Estimated by a model fitted to DFT

crystal & method & separation work [J m-2] \\
\hline
Pm-3m KMgF3(100) on Fm-3m BaS(100) & surrogate r2SCAN+rVV10 & 0.5 \\